A fitted model's guesses for materials that may not exist (not first-principles results).

Compound, Symmetry, Case, Functional, Remark, Result
K6Na3AlSb4, P63/mmc, C on Sb's site, ML-DD-RSH-CAM, further charges may be stable, acceptor level (0/−) above Ev 1.65 eV
ScIrAl, Cmcm, -, ML-PBEsol with spin–orbit coupling, -, bulk resistivity at room temperature 31.8 uOhm cm
MgRu2Ge2, I4/mmm, "pair of Ru_Ge and Ge_Ru antisite defects, charge: 0", ML-r²SCAN, -, antisite pair formation energy (nearby sites) 2.67 eV
junction between Al0.0625Ga0.9375As0.5625Sb0.4375 and AlAsSb (Sb fraction 0.5) on AlAs0.55Sb0.45(001), -, -, ML-HSE06 with spin–orbit coupling, this method failed a lab check, barrier height for electrons going from Al0.0625Ga0.9375As0.5625Sb0.4375 to AlAs0.5Sb0.5 0.38 eV
ZnF2(111) surface, Fm-3m, from the bulk band edges, ML-r²SCAN, -, ionization potential (IP) 9.01 eV
"Pm-3m FeCo(110) on P63/mmc Os(10-10), fit 2", -, -, ML-r²SCAN+rVV10, this method failed a lab check, ideal work of separation (W_sep) 5.47 J/m^2
Zn2GeN2(221) surface, Cm, -, ML-r²SCAN+rVV10, -, γ_surf 1.15 J/m^2
Co2TbN(211) surface, Fm-3m, -, an ML model of the study of adsorption in HSE06 (starting from r²SCAN's structures), -, OH adsorption energy (HSE06) -1.86 eV
Na4SrSnCl8, I4/mmm, -, ML-r²SCAN, -, bulk modulus B0 26.2 GPa
film of TiAlN2(001) (P4/mmm) [rock salt (100)] on In2S3(001) (I4_1/amd), -, -, ML-r²SCAN+rVV10 with HSE06 band edges, this method failed a lab check, ΦBn -0.13 eV
junction between GaAsP (P fraction 0.125) and Al0.875Ga0.125As0.5625P0.4375 on GaAs(001), -, -, ML-HSE06 with spin–orbit coupling, this method failed a lab check, barrier height for electrons going from GaAs0.875P0.125 to Al0.875Ga0.125As0.5625P0.4375 -0.12 eV
La0.5Bi0.5Ga0.5In0.5O3/PbHfO3 on SrTiO3(001), -, -, an ML model of a dielectric-dependent hybrid with spin–orbit coupling, this method failed a lab check, barrier height for electrons going from La0.5Bi0.5Ga0.5In0.5O3 to PbHfO3 -0.73 eV
MgFe4Ge2TeO12, R3, -, ML-r²SCAN, without LO-TO splitting, highest Γ-point phonon frequency 713 cm⁻¹
graphite–ML BiOBr interface, -, -, ML-r²SCAN+rVV10, -, work of adhesion W_adh for rigid separation 0.26 J/m^2
Mo2Ga2C(0001) surface, P6_3/mmc, -, ML-r²SCAN, -, oxygen adsorption energy calculated with the r²SCAN functional -0.93 eV
amorphous Te45Si8S47, -, -, ML-r²SCAN, a learned potential made the glass, static relative permittivity 19.1
Sr3Ni3W2O12, R3, temperature: 300 K, ML-r²SCAN+U, -, isotopically pure lattice thermal conductivity 2.41 W/m-K
TlNa11Rh6F36, P3, -, ML-r²SCAN, -, shear modulus of elasticity 18.0 GPa
HfTaN2(001) surface, P4/mmm, -, ML-r²SCAN, -, workfunction 2.52 eV
NaGa(HPO3)2, P6_3mc, -, ML-r²SCAN+U, without LO-TO splitting, highest Γ-point phonon frequency 2686 cm⁻¹
bilayer Nb3RhSe8, -, -, ML-r²SCAN+rVV10, this method failed a lab check, work of adhesion (Wad) 0.356 J/m^2
ordered PdSe0.5S0.5, Pmc2_1, -, ML-r²SCAN+rVV10, -, formation energy -0.36 eV/atom
Rb2Sn2S3, I2_13, -, ML-HSE06, -, estimated electronic band gap 1.86 eV
CoZr gate on a-ZrO2, -, -, ML-r²SCAN, a learned potential made the glass, work of adhesion Wad for rigid separation 3.68 J/m^2